Machine-learning estimates, not calculations

ML-r2SCAN+rVV10 run on cubic GeTe(100) covered by cubic FeSi(100) finished: work of separation per unit area = 2.2 J m-2
ML-r2SCAN+rVV10 run on tetragonal NdOBr(001) covered by monoclinic Al2O3(100) finished: work of separation per unit area = 0.3 J m-2
ML-r2SCAN+rVV10 run on fcc Rh(110) covered by β′-NbRu(101) finished: work of separation per unit area = 5.2 J m-2
ML-r2SCAN+rVV10 run on P63/mcm Hf5Ge3(10-10) on Pnma NdGaO3(100) (remark: this method failed a lab check: work of separation) finished: work of separation per unit area = 3.1 J m-2
ML-r2SCAN+rVV10 run on cubic Fe(100) covered by orthorhombic NbB(001) finished: work of separation per unit area = 4.1 J m-2
ML-r2SCAN+rVV10 run on tetragonal CuGaSe2(101) covered by orthorhombic Pd3S(001) (remark: this method failed a lab check: work of separation) finished: work of separation per unit area = 1.4 J m-2
ML-r2SCAN+rVV10 run on trirutile MgSb2O6(101) covered by rhombohedral Sr2NBr(10-14) finished: work of separation per unit area = 1.5 J m-2
ML-r2SCAN+rVV10 run on F-43m InP(110) on R-3m NaHoS2(10-14) finished: work of separation per unit area = 0.5 J m-2